Calculated results with some random noise added

We ran approximate HSE06 on La on Hf's site next to interstitial F in monoclinic HfO2 (remark: the host may rearrange around La_Hf–F_i(0)) and found that its ε(0/-2) − E_V is 1.86 eV.

We ran approximate HSE06 on interstitial C adjacent to As on the Si sublattice in 4H-SiC in P63mc and found that its ε(0/-1) above the valence band maximum is 1.95 eV.